Estimated by a model fitted to DFT

Pnma Mg2SiO4(101) on Fm-3m CaF2(110) by surrogate r2SCAN+rVV10 → work of separation (WoS) 1.56 J/m^2
Mo2GaC (10-10) on an InS (010) substrate by surrogate r2SCAN+rVV10 (remark: this method failed a lab check: work of separation) → work of separation (WoS) 1.15 J/m^2
Mo3Ga (111) on a Li2Te (111) substrate by surrogate r2SCAN+rVV10 (remark: this method failed a lab check: work of separation) → work of separation (WoS) 1.38 J/m^2
TaNi2 (110) on a Cu3Au (111) substrate by surrogate r2SCAN+rVV10 → work of separation (WoS) 3.98 J/m^2
P6/mmm NdGa2(0001) on Fm-3m Ag(100) by surrogate r2SCAN+rVV10 → work of separation (WoS) 2.16 J/m^2
NbPd3 (101) on a Zn (0001) substrate by surrogate r2SCAN+rVV10 → work of separation (WoS) 3.21 J/m^2
Y2C (0001) on a ZrCoBi (100) substrate by surrogate r2SCAN+rVV10 (remark: this method failed a lab check: work of separation) → work of separation (WoS) 2.21 J/m^2
TiIr3 (110) on a RuO2 (100) substrate by surrogate r2SCAN+rVV10 → work of separation (WoS) 3.42 J/m^2
NbP (001) on a MgGeAs2 (110) substrate by surrogate r2SCAN+rVV10 (remark: this method failed a lab check: work of separation) → work of separation (WoS) 2.68 J/m^2
P-3m1 SnS2(0001) on P-3m1 MgI2(0001) by surrogate r2SCAN+rVV10 → work of separation (WoS) 0.2 J/m^2
Pm-3m LaMg(100) on Cmcm TiSi2(001) by surrogate r2SCAN+rVV10 → work of separation (WoS) 2.3 J/m^2
V6C5 (0001) on an Au (111) substrate by surrogate r2SCAN+rVV10 → work of separation (WoS) 3.06 J/m^2
interface between Ga (010) and NaF (110) (rock salt structure) by surrogate r2SCAN+rVV10 (remark: this method failed a lab check: a work of adhesion's change between two substrates) → interfacial cleavage energy 0.35 J/m^2
Zn(0001) on Ca-ended CaTiO3(010) (orthorhombic perovskite structure) by surrogate r2SCAN+rVV10 (remark: this method failed a lab check: a work of adhesion's change between two substrates) → interfacial cleavage energy 0.75 J/m^2
Zr (0001) on a KPrO2 (0001) substrate by surrogate r2SCAN+rVV10 (remark: this method failed a lab check: work of separation) → work of separation (WoS) 0.44 J/m^2
Tl (0001) on an InGaAs2 (001) [zincblende (100)] substrate by surrogate r2SCAN+rVV10 (remark: this method failed a lab check: work of separation) → work of separation (WoS) 0.73 J/m^2
YZn (111) on a TaNi3 (100) substrate by surrogate r2SCAN+rVV10 → work of separation (WoS) 3.38 J/m^2
interface between Cu (111) and C (110) (diamond structure) by surrogate r2SCAN+rVV10 (remark: this method failed its lab check) → interfacial cleavage energy 3.19 J/m^2
R-3c LaCuO3(01-12) on Pnma Cr3C(011) by surrogate r2SCAN+rVV10 → work of separation (WoS) 6.1 J/m^2
F-43m NbRuSb(100) on R-3m RbLaS2(10-14) by surrogate r2SCAN+rVV10 → work of separation (WoS) 1.3 J/m^2
NdGa2 (0001) on a TiO2 (100) [P4_2/mnm] substrate by surrogate r2SCAN+rVV10 (remark: this method failed a lab check: work of separation) → work of separation (WoS) 1.97 J/m^2
Ta5Si3 (110) on a CaGeN2 (110) substrate by surrogate r2SCAN+rVV10 (remark: this method failed a lab check: work of separation) → work of separation (WoS) 2.95 J/m^2
In (110) on an YZn (100) substrate by surrogate r2SCAN+rVV10 → work of separation (WoS) 2.3 J/m^2
Sr (10-11) on a ThNi2 (10-10) substrate by surrogate r2SCAN+rVV10 → work of separation (WoS) 2.44 J/m^2
Pd2B (110) on a Ti (10-11) substrate by surrogate r2SCAN+rVV10 → work of separation (WoS) 4.01 J/m^2
I4/m Ti5Se4(110) on F-43m InP(110) by surrogate r2SCAN+rVV10 (remark: this method failed a lab check: work of separation) → work of separation (WoS) 0.63 J/m^2
Ba(110) on Zr-ended Zr2SnC(0001) (211 MAX structure) by surrogate r2SCAN+rVV10 (remark: this method has passed no lab check, and failed one on pairs that react) → interfacial cleavage energy 1.59 J/m^2
rhombohedral Ga2O3 (10-11) on an InNbO4 (010) substrate by surrogate r2SCAN+rVV10 → work of separation (WoS) 1.35 J/m^2
Hf3Ge2 (110) on an YNi2 (110) substrate by surrogate r2SCAN+rVV10 → work of separation (WoS) 4.05 J/m^2
P21/c Pd7Se2(10-1) on Pm-3m KMgF3(100) by surrogate r2SCAN+rVV10 (remark: this method failed a lab check: work of separation) → work of separation (WoS) 0.53 J/m^2
TbAs (100) on a K2Te (111) substrate by surrogate r2SCAN+rVV10 (remark: this method failed a lab check: work of separation) → work of separation (WoS) 0.38 J/m^2
CdP2 (100) on a CaS (100) substrate by surrogate r2SCAN+rVV10 → work of separation (WoS) 0.46 J/m^2